At the ML-r2SCAN+rVV10 level, KAuNpSe3 in R-3 (at 300 K) shows a κ_lat without phonon-isotope scattering of 1.1 W/m-K.
According to ML-r2SCAN, CsTlSeO3 in P-3m1 has a r2SCAN-BTE orientationally averaged lattice thermal conductivity at 300 K in the isotopically pure limit of 0.6 W/m-K.
At the ML-r2SCAN level, MnCo2O6 in P321 (at 300 K) shows a κ_lat without phonon-isotope scattering of 34 W/m-K.
According to ML-r2SCAN, BaAs8O14 in Pbam has a r2SCAN-BTE orientationally averaged lattice thermal conductivity at 300 K in the isotopically pure limit of 1.2 W/m-K.
According to ML-r2SCAN+rVV10, K6OTe2 in P-3m1 (at 300 K) has a κ_lat without phonon-isotope scattering of 1.0 W/m-K.
At the ML-r2SCAN+rVV10 level, LuBeAgHg2Se5 in P21 (at 300 K) shows a κ_lat without phonon-isotope scattering of 0.4 W/m-K.
According to ML-r2SCAN, Gd2SiO5 (gadolinium orthosilicate) in C2/c (at 300 K) has a κ_lat without phonon-isotope scattering of 2.6 W/m-K.
At the ML-r2SCAN+rVV10 level, CdMgTeS in R3m shows a r2SCAN-BTE orientationally averaged lattice thermal conductivity at 300 K in the isotopically pure limit of 7 W/m-K.
According to ML-r2SCAN, CdGeAsP in Cc (at 300 K) has a κ_lat without phonon-isotope scattering of 9 W/m-K.
According to ML-r2SCAN, AgLiHgSiTe4 in I-4 has a r2SCAN-BTE orientationally averaged lattice thermal conductivity at 300 K in the isotopically pure limit of 0.8 W/m-K.
According to ML-r2SCAN, Li4RaBi2 in R-3m has a r2SCAN-BTE orientationally averaged lattice thermal conductivity at 300 K in the isotopically pure limit of 2.4 W/m-K.
At the ML-r2SCAN level, TlPa(BO3)2 in C2/c (at 300 K) shows a κ_lat without phonon-isotope scattering of 1.4 W/m-K.
At the ML-r2SCAN+rVV10 level, Na2LiNd3Zn3Te9 in P2_1 (at 300 K) shows a κ_lat without phonon-isotope scattering of 0.6 W/m-K.
According to ML-r2SCAN+rVV10, K2S in Fm-3m (at 300 K) has a κ_lat without phonon-isotope scattering of 5 W/m-K.
According to ML-r2SCAN, PtIr2NiP4Te4 in P1 (temperature: 300) has a r2SCAN-BTE orientationally averaged lattice thermal conductivity at 300 K in the isotopically pure limit of 15 W/m-K.
According to ML-r2SCAN+U, SnV3O8 in P1 (at 300 K) has a κ_lat without phonon-isotope scattering of 11 W/m-K.